Values estimated by a neural network for real and hypothetical materials

Calculations on CsRb2PtO4 in Immm with ML-HSE06 yield an estimated VBM–CBM gap of 2.2 eV.

With ML-HSE06, we obtain for Ca2HfZrO6 in P21/c an estimated VBM–CBM gap of 5.9 eV.